These calculated values have been blurred a little, so none is exact.

If approximate HSE06 is used for the Be_Ga-Be_Ga complex in hexagonal gallium(III) nitride, the resulting binding energy for neutral defects (energy released on pairing) is about 0.18 eV.
If you need the valence band step from ZrS₃ to WS₂ for ZrS3 on WS2 (remark: this method failed a lab check: barrier for holes), approximate r2SCAN+rVV10 with HSE06 band edges gives 0.64 eV.
The table lists the approximate HSE06 energy change on moving the impurity from bulk silicon to the interface for the chlorine interstitial defect at the interface formed by Si₀.₅Ge₀.₅ on the (110) face of silicon (1.19×10¹⁴ cm⁻²) (remark: the alloy is an ordered stand-in) as about -0.2 eV.
As for migration of the Ru interstitial in zinc blende gallium(III) phosphide (F4̄3m, neutral charge state, unpaired electrons: 2), the three-dimensional migration energy with approximate r²SCAN comes out at 0.97 eV.
We consider the Bi₂Se₃O₁₀ (110)/Sr₃As₄ (010) heterojunction, for which the approximate r2SCAN+rVV10 with HSE06 band edges conduction band step from Sr₃As₄ to Bi₂Se₃O₁₀ is about 0.0 eV.
Within the approximate HSE06 approximation, the E_CBM - E(2-/3-) for the Ge_Al-C_Al complex in alpha-aluminum oxide (remark: C_Al–Ge_Al(-2) has rearranged away from the named sites; the host may rearrange around C_Al–Ge_Al(-2); C_Al–Ge_Al(-3) has rearranged away from the named sites; the host may rearrange around C_Al–Ge_Al(-3)) takes the value 2.4 eV.
For Ga- or In-site Sn at the In₀.₅Ga₀.₅P-on-GaAs(001) interface (1.56×10¹⁴ cm⁻²), the approximate r²SCAN interfacial segregation energy relative to bulk In₀.₅Ga₀.₅P is -0.1 eV.
With the approximate HSE06 functional, the binding energy for neutral defects (energy released on pairing) for the V_C-Be_C complex in cubic diamond (carbon) works out to 5.2 eV.
Using approximate r2SCAN with HSE06 band edges, we find that the p-SBH for AuAl2 on Ga2AsSb(110) (remark: this method failed a lab check: a barrier's change between two contacts on one III–V crystal; this method failed a lab check: a barrier's change between two nitrides or other such compounds on Si or Ge) is about 0.52 eV.
With exchange and correlation described by approximate r²SCAN, the E(0/2-) - E_VBM for the Hᵢ-Mg_Al complex in wurtzite aluminum nitride (P6₃mc) is 3.2 eV.
System: In0.125Al0.375Ga0.5N/In0.3125Al0.4375Ga0.25N on GaN(0001); functional: approximate HSE06 + spin-orbit coupling; conduction band step from In₀.₁₂₅Al₀.₃₇₅Ga₀.₅N to In₀.₃₁₂₅Al₀.₄₃₇₅Ga₀.₂₅N: about -0.09 eV.
[approximate r2SCAN+rVV10] The work per unit area to separate the interface into two free surfaces for I41/amd Sn(100) on Fm-3m Al(111) is about 1.09 J m⁻².
For the RuS₂ (100)/Si₃Ge (110) [diamond structure (100)] heterojunction, the approximate r2SCAN+rVV10 with HSE06 band edges conduction band step from Si₃Ge to RuS₂ is 0.11 eV.
Applied to P on Si's site next to a vacancy of Si in diamond cubic Si (Fd-3m), approximate r²SCAN gives the minimum energy found with respect to the nearest pair for charge +1 and defect–defect distance 4.52 Å as about 0.59 eV.
The upper bound on the 3D migration barrier obtained with approximate r²SCAN for migration of the Pt interstitial in 4H-silicon carbide (P6₃mc, 2+ charge state) is about 2.7 eV.
Here the upper bound on the 3D migration barrier for migration of the Sn interstitial in wurtzite zinc(II) oxide (P6₃mc, 2+ charge state) is given by approximate r²SCAN as about 1.24 eV.
Checked the approximate HSE06 energy change on moving the impurity from bulk silicon to the interface for C in place of Ge or Si at the interface of Ge on Si(110) (1.59×10¹⁴ per cm²) and got -0.05 eV.
Turning to C on O's site next to interstitial Cu in alpha-quartz SiO2 (P3221), the approximate HSE06 binding energy for Fermi energy at mid-gap (energy released on pairing) amounts to 1.4 eV.
